Machine-learning estimates, not calculations

C15 YRh2 (100) on a trigonal MgI2 (0001) substrate was studied in ML-r2SCAN+rVV10 (remark: this method failed a lab check: work of separation), where its work of separation equals 0.6 J/m².